CsRbHfO3 [P21/m, monoclinic] | ML-r2SCAN | hole mass: 4.5 m_e
bilayer HfNBr | ML-r2SCAN+rVV10 (remark: this method failed a lab check) | work of separation: 0.254 J/m²